| compound | space group | method | formation energy per atom [eV/atom] |
|---|---|---|---|
| La$_3$Y$_2$Pd$_2$ intermetallic | C2/m | ML-r2SCAN | -0.48 |